About these data: all values are estimated by a machine-learned model of the named method and are neither calculated nor measured. Some random noise has been added.

Applied to a single Au atom replacing Si adjacent to the Fe-on-Si substitution in SiGe, ordered as zinc blende (the real alloy is random), ML-estimated HSE06 gives the neutral complex binding energy as 0.5 eV.
Modelling a pair of adjacent defects in Si comprising the C_i defect and a substitutional N atom with ML-estimated HSE06, one finds that the pair dissociation energy (energy needed to split the neutral pair into isolated neutral defects) is about 3.1 eV.
The ML-estimated HSE06 result for the pair binding strength (energy by which the neutral pair lies below its separate neutral constituents) of Sn at a site normally held by Si next to substitutional W on the Si site in SiGe is 0.7 eV.
The ML-estimated HSE06 data give the total binding energy (fully separated minus clustered, neutral charge states throughout) for a vacancy decorated with three Sn and one As on adjacent substitutional sites in germanium as 3.2 eV.
The short answer is that the ML-estimated HSE06 defect-pair binding energy for a single Ta interstitial next to a single Cd atom replacing Si in silicon (remark: all defects neutral) is 1.86 eV.
As for a vacancy whose nearest neighbours include two Sb and one B in Ge (Fd-3m), the overall cluster binding energy (all species neutral, positive when more stable than the fully separated parts) with ML-estimated HSE06 comes out at about 3.20 eV.
For the nearest-neighbour configuration of N at an interstitial site and the Y_Ge substitutional defect in Ge (Fd-3m), the neutral complex binding energy expected from ML-estimated HSE06 is 2.2 eV.
For the Sb_Si substitutional defect as a nearest neighbour of the Ru_i defect in SiGe, the ML-estimated HSE06 neutral complex binding energy is about 0.3 eV.
At the ML-estimated HSE06 level, the interstitial binding energy (relative to the existing neutral cluster and a distant neutral interstitial, positive if bound) for the complex formed when Sc at an interstitial site joins a vacant site bordered by four Be in substitutional positions in silicon is about 2.7 eV.
For a vacancy decorated with two Al and two Ga on adjacent substitutional sites in Si, the total binding energy (neutral cluster relative to all its separate neutral parts, positive if bound) at the ML-estimated HSE06 level of theory is 5.01 eV.
Evaluating the binding energy (drop in energy from two distant neutral defects to one neutral pair) for the Al-on-Ge substitution directly beside the Pt_Ge substitutional defect in Ge with ML-estimated HSE06 gives 0.46 eV.
